# Output of a DFT surrogate for materials that may not exist (not simulated directly)

Fm-3m PbSe(110) on P63mc InN(10-10) was studied in ML-r2SCAN+rVV10 (remark: this method failed a lab check), where its W_sep equals 1.16 J m-2. Within ML-hybrid DFT (HSE06), Ba2V2O7 [Cmc2_1] is found to have an ε∞ of 3.99. BeP2 [P2_1/c] was studied in ML-DFT (r2SCAN), where its average linear thermal expansion coefficient at 300 K equals 5.2 ppm/°C. the vacancy-ordered double perovskite Cs2HfI6 (100) surface (from the bulk band edges) was studied in ML-hybrid DFT (HSE06), where its IP equals 5.80 eV. Within ML-r2SCAN+rVV10, the interface between V(110) and ZrN(110) (remark: this method failed a lab check) is found to have a W_sep of 4.34 J m-2. Within ML-r2SCAN with HSE06 band edges, TaPd3 on Si(001) (remark: this method failed a lab check) is found to have an electron Schottky barrier of 0.57 eV. Within ML-r2SCAN+rVV10, amorphous Sn35Se42S23 (remark: a learned potential made the glass) is found to have a material density of 4.79 g/cc. Ba3PdZn8 [R3m] was studied in ML-DFT (r2SCAN), where its bare plasma frequency ωpl equals 3.35 eV. melt-quenched amorphous Ta-Si-Al-O-N (cation ratio Ta:Si:Al = 48:45:7, N/(N+O) = 0.31) was studied in ML-DFT (r2SCAN) (remark: a learned potential made the glass), where its predicted band gap (tail states included) equals 2.48 eV. Within ML-DFT (r2SCAN), the Zr impurity in HCP Co at T = 700 K is found to have a free energy of grain boundary segregation of -0.89 eV. The neutral point defect V_N in RbB4CN3 [Cmcm] (N-rich) was studied in ML-DFT (r2SCAN), where its defect formation enthalpy ΔHf equals 7.22 eV. Within ML-hybrid DFT (HSE06), ZnSnF4 [P-1] is found to have a predicted bandgap of 4.38 eV.